Estimated by a model fitted to DFT

* Ta4N5(100) on TaC(100): estimated r²SCAN+rVV10 work per unit area to separate the interface into two free surfaces 2.3 J m⁻²
* rock-salt NbN(100) on TmIn3(100): estimated r²SCAN+rVV10 work per unit area to separate the interface into two free surfaces 2.2 J m⁻²
* YCu5(10-10) on PaIr3(100): estimated r²SCAN+rVV10 work per unit area to separate the interface into two free surfaces 4.3 J m⁻²
* Mo2B(101) on PdCu3(100): estimated r²SCAN+rVV10 work per unit area to separate the interface into two free surfaces 3.9 J m⁻²
* Cmc21 BaZnF4(010) on Immm CsS(101): estimated r²SCAN+rVV10 work per unit area to separate the interface into two free surfaces 0.3 J m⁻²
* P63/mcm Ti5Si3(10-10) on Fm-3m LiCl(100): estimated r²SCAN+rVV10 (remark: this method failed a lab check: work of separation) work per unit area to separate the interface into two free surfaces 0.8 J m⁻²
* ZrTe(11-20) on BaMg2P2(0001): estimated r²SCAN+rVV10 (remark: this method failed a lab check: work of separation) work per unit area to separate the interface into two free surfaces 1.1 J m⁻²
* PdTe(10-11) on RbLuSe2(11-20): estimated r²SCAN+rVV10 (remark: this method failed a lab check: work of separation) work per unit area to separate the interface into two free surfaces 0.8 J m⁻²